Machine-learning estimates, not calculations

At the ML-r2SCAN+rVV10 level, Pnma Pd3B(001) on Ibam V6Si5(011) shows an ideal work of separation of 3.43 J m⁻². At the ML-r2SCAN+rVV10 level, Os (0001) [P6_3/mmc] deposited on YCuS2 (100) [Pnma] (remark: this method failed a lab check: work of separation) shows an ideal work of separation of 1.97 J m⁻². According to ML-r2SCAN+rVV10, the Y (0001)/PdCoO2 (01−12) interface (remark: this method has passed no lab check, and failed one on pairs that react) has an ideal work of separation of 3.94 J m⁻². At the ML-r2SCAN+rVV10 level, Co2FeAl (100) [Fm-3m] deposited on W (110) [Im-3m] shows an ideal work of separation of 5.18 J m⁻².